monolayer SnS2 on Ti(0001) by ML-r2SCAN+rVV10 → unrelaxed work of separation 8.7 J/m²
Al₁₀GdLa₈O₃₀Sc (P1̄) by ML-HSE → predicted band gap 5.9 eV
hexagonal C(0001) on top of rhombohedral Bi₂Te₃(0001) by ML-r2SCAN+rVV10 (remark: this method failed a lab check) → work of separation 0.3 J/m²
Li₂Se₂SiTe₂Zn (Pc) by ML-r2SCAN+rVV10 → energy of formation -0.8 eV/atom
rhombohedral SnSb₂Te₄(0001)/cubic Ge(111) heterostructure by ML-r2SCAN+rVV10 with HSE06 band edges → valence offset (film less substrate) -0.1 eV
Co₂Ga₅Ge₂Ti₂U (Fmm2) by ML-r²SCAN → bulk modulus 123 GPa
Y(0001)/ZrN(001) by ML-r2SCAN+rVV10 (remark: this method failed a lab check) → work of separation 2.3 J/m²
Ag₂MgSiTe₄ (I4̄2m), (1 0 2)-oriented surface, from the bulk band edges by ML-r2SCAN+rVV10 → ionization energy 5.4 eV